Machine-learning estimates, not calculations

At the estimated r²SCAN+rVV10 level, Fm-3m Ag (110) grown on R-3m CuGaO$_2$ (01-12) (remark: this method failed a lab check: work of separation) shows a work of separation (WoS) of 0.99 J m⁻².
According to estimated r²SCAN+rVV10, P6$_3$/mmc NiSb (0001) grown on Pa-3 PdSb$_2$ (100) has a work of separation (WoS) of 2.23 J m⁻².
At the estimated r²SCAN+rVV10 level, P6$_3$/mmc Ti$_2$GaC (0001) grown on P-42$_1$m BaS$_3$ (100) (remark: this method failed a lab check: work of separation) shows a work of separation (WoS) of 4.26 J m⁻².
At the estimated r²SCAN+rVV10 level, Fm-3m TaN (100) grown on I4/mmm Ba$_2$ZnN$_2$ (001) (remark: this method failed a lab check: work of separation) shows a work of separation (WoS) of 0.93 J m⁻².
According to estimated r²SCAN+rVV10, Cmcm SnSe (010) grown on P-6m2 InSe (0001) has a work of separation (WoS) of 0.31 J m⁻².
According to estimated r²SCAN+rVV10, Pm-3m AuZn (110) grown on I4/mcm W$_5$Si$_3$ (100) has a work of separation (WoS) of 2.55 J m⁻².
At the estimated r²SCAN+rVV10 level, R-3m Sb (0001) grown on Pm-3m TmTl (111) shows a work of separation (WoS) of 1.64 J m⁻².
According to estimated r²SCAN+rVV10, the Ca (001)–Al-terminated aluminium diboride-structured AlB$_2$ (0001) interface (remark: this method has passed no lab check, and failed one on pairs that react) has an interfacial cleavage energy of 1.4 J m⁻².
At the estimated r²SCAN+rVV10 level, P-4m2 AlInAs$_2$ (112) [zincblende (110)] grown on P6$_3$/mmc InGaO$_3$ (0001) shows a work of separation (WoS) of 1.65 J m⁻².
At the estimated r²SCAN+rVV10 level, C2/c Nb$_2$O$_5$ (001) grown on Pnma BaBr$_2$ (101) shows a work of separation (WoS) of 0.61 J m⁻².
According to estimated r²SCAN+rVV10, Im-3m Ta (100) grown on Pnnm PtO$_2$ (100) (remark: this method failed a lab check: work of separation) has a work of separation (WoS) of 5.34 J m⁻².
At the estimated r²SCAN+rVV10 level, P4/mbm V$_3$B$_2$ (201) grown on I-42d SiO$_2$ (100) (remark: this method failed a lab check: work of separation) shows a work of separation (WoS) of 2.61 J m⁻².
At the estimated r²SCAN+rVV10 level, Pm-3n Nb3Au(110) on R-3c TeO3(01-12) (remark: this method failed a lab check: work of separation) shows a work of separation (WoS) of 7.52 J m⁻².
According to estimated r²SCAN+rVV10, Cmcm CrB (021) grown on Cmcm LaRh (010) has a work of separation (WoS) of 3.56 J m⁻².
According to estimated r²SCAN+rVV10, Ba(110) on B-ended MgB2(10−14) (aluminium diboride structure) (remark: this method has passed no lab check, and failed one on pairs that react) has an interfacial cleavage energy of 1.59 J m⁻².
According to estimated r²SCAN+rVV10, Fm-3m Au (110) grown on P4$_2$/mnm RuO$_2$ (110) has a work of separation (WoS) of 1.31 J m⁻².